Surrogate-model predictions

When diffusing Ga interstitials [+1] in BeO (wurtzite) is calculated with surrogate r2SCAN, the long-range migration barrier is 0.87 eV. When Si-site Zr with an adjacent Si vacancy [+1] in SiC (4H) is calculated with ML-estimated r2SCAN, the activation energy for migration is 5.46 eV. When the Te interstitial with charge 0 in GeO2 (α-quartz) is calculated with ML-estimated r2SCAN, the kinetic barrier to long-range diffusion is 0.81 eV. When the interstitial Co atom [0] in wurtzite GaN is calculated with ML-predicted r2SCAN, the long-range migration barrier is 0.7 eV. We ran ML-r2SCAN on Ag substituting Au and migrating via a Au vacancy in Au (fcc) and found that its hopping barrier for long-range diffusion is 0.91 eV. When migration of interstitial nitrogen in Y2O3 in Ia-3 (bixbyite, charge -1) is calculated with surrogate r2SCAN, the kinetic barrier to long-range diffusion is 1.48 eV. When Ru(i), q = +1 in zinc-blende ZnTe is calculated with estimated HSE06, the migration barrier is 0.7 eV. We ran ML-HSE06 on interstitial Co in charge state +1 in polar orthorhombic HfO2 and found that its long-range migration barrier is 2.08 eV. We ran ML-r2SCAN on Cr_int(+4) in anatase TiO2 and found that its migration barrier is 1.29 eV. We ran ML-predicted HSE06 on the +2 state of interstitially diffusing Zn in ZrO2 (monoclinic) and found that its migration energy is 2.19 eV. We ran ML-predicted r2SCAN on interstitially diffusing S with charge +2 in AlAs in F-43m (zinc-blende) and found that its migration barrier is 1.37 eV. We ran ML-predicted HSE06 on the +2 state of Te_O bound to a nearest-neighbour O vacancy in ZrSiO4 (zircon-type) and found that its diffusion barrier is 3.53 eV. When Mn atom at an interstitial site with charge +2 in α-Al2O3 is calculated with surrogate r2SCAN, the migration barrier is 3.21 eV. When vanadium interstitial migration in β-silicon nitride (q = 0) is calculated with ML-predicted r2SCAN, the migration barrier is 0.67 eV. When Ni on interstitial sites in charge state +2 in ZnSe (zinc-blende) is calculated with ML-estimated HSE06, the diffusion barrier is 0.56 eV. When Zn substituting Nb and migrating via a Nb vacancy in bcc Nb is calculated with surrogate r2SCAN, the migration barrier is 0.97 eV. We ran ML-predicted HSE06 on W on C moving with a neighbouring V_C [+1] in C (diamond-cubic) and found that its activation energy for migration is 8.88 eV. When Pd in interstitial configuration with charge 0 in bixbyite Sc2O3 is calculated with ML-estimated HSE06, the migration enthalpy is 0.9 eV. When Hf_int(+2) in SnO2 (rutile) is calculated with ML-HSE06, the hopping barrier for long-range diffusion is 1.99 eV. When Na_La–V_La pair [-5] in La2O3 (hexagonal) is calculated with ML-estimated HSE06, the migration barrier is 1.67 eV. When diffusing Al interstitials with charge +1 in zinc-blende InP is calculated with ML-r2SCAN, the activation energy for migration is 1.23 eV. We ran estimated r2SCAN on substitutional Cl on the O sublattice diffusing with a O vacancy carrying total charge -1 in HfSiO4 in I41/amd (zircon-type) and found that its migration barrier is 4.45 eV. When interstitial As atoms carrying total charge 0 in silicon is calculated with estimated r2SCAN, the activation energy for migration is 0.34 eV. We ran surrogate r2SCAN on interstitially diffusing La with charge +3 in Cu2O (cuprite) and found that its migration barrier is 0.83 eV.